These calculated values have been blurred a little, so none is exact.

Density functional theory with approximate r²SCAN puts the energy of the highest-lying transition state in which the impurity atom moves for N migration by the vacancy mechanism in SiC (F-43m, 3C, on Si's site, paired with a vacancy of Si, charge +1, unpaired electrons: 2) (remark: In r2SCAN a form with the empty site further from the guest, or the host further rearranged, lies up to 0.4 eV below the lowest compact form; In r2SCAN the search met a form with two or more host atoms on other elements' sites, 6.0 eV under the path's top; The r2SCAN search in 128 sites also met a path whose top is at only about 4.5 eV) at about 6.01 eV.
The interface segregation energy E_seg with respect to bulk Si obtained with approximate HSE for Cl (interstitial) at the boundary between the Si0.5Ge0.5 layer and the underlying Si(110) (1.19×10¹⁴ per cm²) (remark: the alloy is an ordered stand-in) is about -0.19 eV.
The metastable (2−/−) defect level below the bottom of the conduction band for the F_O–H_i complex in alpha-beryllium monoxide, according to approximate HSE, is about 1.80 eV.
According to approximate r²SCAN, the (2−/−) defect level above the top of the valence band for a vacancy of C next to a vacancy of C in 4H-SiC (P63mc) equals 2.2 eV.
Turning to the Ag_Zn–Cl_O complex in wurtzite zinc monoxide (P63mc), the approximate r²SCAN lowest calculated energy vs. the NN pair (charge 0, separation 4.57 Å) amounts to 0.48 eV.
For the C_As–C_As complex in cubic boron monoarsenide, the metastable (−/0) defect level above the top of the valence band at the approximate r²SCAN level of theory is about 0.5 eV.
The approximate HSE data give the (−/0) defect level above the top of the valence band for the La_Zr–v_O complex in monoclinic zirconium oxide as 4.6 eV.
